Approximate values: calculated results with some random noise added.

Checked the approximate r²SCAN+rVV10 with HSE06 band edges valence band offset ΔE$_{v}$ (positive if lower in WS$_{2}$) for a bilayer with WS$_{2}$ on top of SnSe$_{2}$ (remark: this method failed a lab check: barrier for holes) and got -0.6 eV.
The approximate r2SCAN result for the interfacial segregation energy relative to bulk Si$_{0.5}$Ge$_{0.5}$ of phosphorus occupying Ge or Si lattice sites at the interface of Si$_{0.5}$Ge$_{0.5}$ on (111)-oriented silicon (sheet concentration of 1.95×10¹⁴ atoms/cm²) (remark: the alloy is an ordered stand-in) is -0.14 eV.
As for Ca on La's site in rhombohedral LaAlO3 (R-3c), the trap level E$_{t}$ − E$_{v}$ (0/-1) with approximate HSE06 comes out at about 0.05 eV.
The short answer is that the approximate r2SCAN interfacial segregation energy relative to bulk Si$_{0.75}$Ge$_{0.25}$ for substitutional Sb on Ge or Si sites at the Si/Si$_{0.75}$Ge$_{0.25}$(001) heterointerface (sheet concentration of 1.66×10¹⁴ atoms/cm²) (remark: the alloy is an ordered stand-in) is -0.09 eV.
Density functional theory with approximate r2SCAN puts the 3D migration barrier for interstitial P diffusion in cubic BN (F$\bar{4}$3m, zinc-blende, charge state +1) (remark: At the highest saddle the closed shell isn't the lowest electronic state) at 4.31 eV.
Q: What is the approximate r2SCAN 3D migration barrier for migration of the $\mathrm{Zr_{Ga}}$–$\mathrm{v_{Ga}}$ pair in cubic GaAs (F$\bar{4}$3m, zinc-blende, charge state -2)? A: about 2.55 eV.
For Fddd TiGe2(111) on Pnma LaScO3(111) (remark: this method failed a lab check: work of separation), approximate r²SCAN+rVV10 gives the work of separation as 1.06 J/m^2.
For the trap level E$_{t}$ − E$_{v}$ (+2/0) of Hf-site Sr next to Hf-site W in baddeleyite-type HfO$_{2}$ (remark: the host may rearrange around Sr_Hf–W_Hf(+2)), approximate PBE0 yields 1.19 eV.
For Zn-site Li next to Zn-site Li in B4 ZnO (remark: a level of Li_Zn(0) may be missing; Li_Zn probably holds its hole too weakly here), we find the approximate HSE06 binding energy (Fermi energy at the valence band edge, energy released on pairing) to be about -0.01 eV.
Note on Al-site Zn next to a missing O atom in alpha-Al$_{2}$O$_{3}$: lowest energy found relative to the nearest-neighbour configuration for defects 3.86 Å apart in charge state +1 with approximate r2SCAN is 0.7 eV.
In the case of P42/nmc HfO2(101) on I41/amd CaCrO4(100), the work of separation from approximate r²SCAN+rVV10 is 1.0 J/m^2.
Going by approximate HSE06, the metastable trap level E$_{t}$ − E$_{v}$ (-2/-3) for Hf-site Sr next to Zr-site Y in monoclinic HfZrO$_{4}$ (Pc, ordered alloy) should be about 1.3 eV.
Based on approximate r²SCAN+rVV10 with HSE06 band edges, the valence band offset ΔE$_{v}$ (positive if lower in SrS$_{2}$) for the SiC(100) [F$\bar{4}$3m]/SrS$_{2}$(001) [I4/mcm] interface is estimated at 0.0 eV.
For the Φ$_{Bp}$ of Ni$_{2}$In$_{3}$/Ge(100) (remark: this method failed its lab check), approximate r²SCAN with HSE06 band edges yields about -0.48 eV.
